Estimates, from a fitted model

Columns: ML-estimated coefficient of thermal expansion [10⁻⁶/K]; ML-estimated formation energy [eV/atom]; ML-estimated Debye temperature [kelvin]
AuSe₃O₉F₃, 24.1 -0.82 196
InAs2.85Au0.15, 11.2 -0.11 220
iron carbide Fe₅C₃, 9.8 0.05 537
silver antimonide Ag₂Sb, 21.5 0.01 186
Hg₃Na₃H₇S₂O₁₄, 22.0 -1.27 252
TiSnPd, 10.1 -0.66 338
K₀.₉₃Na₀.₀₇AlSiO₄, 11.9 -3.14 498
Ti₆N₂C [P6̄2m], 7.5 -1.18 617
Ag₂MnB₂O₆ [P2₁/c], 12.8 -1.71 340
cobalt zinc oxide Co₀.₅₈Zn₀.₄₂O, 11.5 -1.47 468
Ca₃Pr₂Ge₃O₁₂, 9.1 -2.98 450
CoNiPRu, 11.5 -0.45 395
Ni0.2659Zn0.0231Fe2.708O4, 9.8 -1.67 546
TiSnTe6, 19.1 -0.41 164